Estimates, from a fitted model

# ML-estimated formation enthalpy [eV/atom]; ML-estimated thermal conductivity k [W/(m K)]; ML-estimated Debye characteristic temperature [K]; ML-estimated volume modulus [GPa]
Ir0.91O0.4S1.6 -0.51 10.6 313 155
La2Mo4O11 -2.6 4.11 428 136
Be4 O7 Se1 -2.3 9.0 715 132
Al1 Cu1 F7 Na2 -3.1 2.24 429 56
Y6O -1.0 4.68 263 55
Cl3 Ga3 O7 S2 -1.6 2.39 255 20.1
Cr1 K2 Se4 (Pnma, no. 62) -0.9 0.99 160 16.3
H2 O5 Rb2 S1 -1.8 0.88 245 25.0
Y0.2Er0.8Sb -1.2 11.3 239 64
Ag1 Cs1 Se1 -0.8 0.59 142 21.5
Lu5 Sn3 -0.75 4.63 232 72
La1 Li1 O2 -3.1 2.91 406 101
LaBiO3 -2.5 1.42 264 74
Ag1 F4 Gd1 -3.3 1.40 270 83
LaTaZnSnO7 -2.8 1.81 404 146
Cl7 Cs3 K1 Lu1 -2.5 0.63 161 18.1
Al2 In3 0.01 100 182 53
Y0.9Sc0.1H2.9 (P-3c1, no. 165) -0.62 5.0 518 78
W2Te5 (Pbca) -0.09 3.34 135 30.7
Ru3 Te1 -0.02 15.5 290 198
GdGa0.71Co0.29O2.968 -2.9 2.94 447 174
Bi2 Br7 H1 -0.62 0.454 112 14.9
C1 Cs2 F6 -2.7 1.03 144 12.9
Fe2 Gd4 O17 Sn4 -2.6 3.31 462 174